{"compound": "cubic LiI(100)/tetragonal Cu2CdGeSe4(001) interface", "method": "ML-r2SCAN+rVV10 with HSE06 band edges", "valence band step from the substrate to the film [eV]": -1.37}